I-doped Pt at 900 K / ML-r²SCAN / free energy of segregation to grain boundaries: -0.96 eV